{"compound": "Ni2RhSb", "space_group": "I-4m2", "system": "(001) surface", "method": "ML-DFT (r2SCAN)", "work function φ [eV]": 4.5}
{"compound": "In3GaO6", "space_group": "Ia-3", "method": "ML-DFT (r2SCAN)", "electron effective mass m* [m_0]": 0.22}
{"compound": "amorphous Hf48Ga31Al21 oxide", "method": "ML-DFT (r2SCAN)", "remark": "a learned potential made the glass", "εs": 14}
{"compound": "ZrTiTe4 homobilayer", "method": "ML-r²SCAN+rVV10", "remark": "this method failed a lab check", "work of separation W_sep [J/m²]": 0.34}
{"compound": "LiNbO3", "space_group": "R-3", "method": "ML-DD-RSH-CAM with spin-orbit coupling", "estimated electronic band gap [eV]": 6.9}
{"compound": "TiAl2/ZnS(110) metal-semiconductor junction", "method": "ML-DFT (r2SCAN)", "energy per unit interface area [J/m²]": 0.7}
{"compound": "film of Pm-3m TbMg(110) on P-4m2 InGaP2(112) [zincblende (110)], coincidence cell 3", "method": "ML-r²SCAN+rVV10", "remark": "this method failed a lab check", "W_sep [J/m²]": 2.4}
{"compound": "Ba0.75La0.25O1.125 glass", "method": "ML-r²SCAN with HSE06's shift", "remark": "a learned potential made the glass; this method failed a lab check", "estimated optical band gap Eg from the Tauc plot [eV]": 3.8}
{"compound": "CuAg13", "space_group": "C2/m", "method": "ML-DFT (r2SCAN)", "bulk modulus K [GPa]": 107}
{"compound": "amorphous SiO2–HfO2 dielectric stack incorporating a layer of Ba–Bi–O with cation fractions of 75% Ba and 25% Bi", "method": "ML-DFT (r2SCAN)", "remark": "a learned potential made the glass; this method failed a lab check; the HfO2 is largely crystalline", "gate threshold voltage shift [V]": -1.30}
{"compound": "P0.49Sn0.39Si0.12O2.245 glass", "method": "ML-DFT (r2SCAN)", "remark": "a learned potential made the glass", "εs": 7.5}
{"compound": "Zn0.21N0.7O0.09 glass (mass density 2.463 g cm⁻³)", "method": "ML-r²SCAN+rVV10", "remark": "a learned potential made the glass", "ΔE_form [eV atom⁻¹]": -0.2}